Mg2ZnS3 (Cc), F on S's site
functional: an ML model of the study of a defect (r2SCAN, against HSE06's band edges)
remark: further charges may be stable
formation energy of the defect with the Fermi level at mid-gap, under growth conditions that favour it: 1.05 eV

MgSe (magnesium selenide) (P6422), F-on-Se substitution, at the defect's most favorable μ limit
functional: ML-r2SCAN+rVV10 with HSE06 band edges
remark: further charges may be stable
E_form (EF at midgap): 0.74 eV